compound  space group  system  method  remark  result
WSi/amorphous HfSiO4 gate stack  -  -  ML-DFT (r2SCAN)  a learned potential made the glass  unrelaxed work of separation 0.8 J/m²
In0.125Al0.5Ga0.375P/Al0.75Ga0.25As0.6875Sb0.3125 on AlAs(001)  -  -  ML-HSE06 + spin-orbit coupling  this method failed a lab check  electron barrier from the first layer into the second 0.2 eV
Mg6SiTe7Se  Fdd2  -  ML-r²SCAN+rVV10  -  bulk modulus 35 GPa
B2 Cr1 Mg2 Rh5  P4/mbm  -  ML-DFT (r2SCAN)  -  plasma frequency 2.7 eV
MnCoSi/AlN(000-1) Schottky junction  -  -  ML-DFT (r2SCAN)  -  interface energy 3.6 J/m²
YAl4GeP2N9  I-4m2  -  ML-r²SCAN+rVV10  -  predicted band gap 2.3 eV
Al7 Ba6 Cs3 O18 Sr1  P-1  Cl_O, under the most favorable growth conditions for the defect  ML-r²SCAN with HSE06 band edges  further charges may be stable  formation energy with Fermi level in mid gap 1.8 eV
face-centered cubic molybdenum  -  dilute solid solution of antimony  ML-DFT (r2SCAN)  -  heat of solution from its element 0.6 eV
Pt3Sn(111) on TiSi(110) (FeB structure)  -  -  ML-r²SCAN+rVV10  this method failed a lab check  work of separation 3.2 J/m²
monolayer MoSe2 on Rh(110)  -  -  ML-r²SCAN+rVV10  -  unrelaxed work of separation 1.6 J/m²
amorphous Si45Ni29Na26 oxide  -  -  ML-r²SCAN with HSE06's shift  a learned potential made the glass; this method failed a lab check  predicted Tauc gap 4.9 eV
a-BiOxNy (N/(N+O) = 0.64)  -  -  ML-DFT (r2SCAN)  a learned potential made the glass  static dielectric constant 29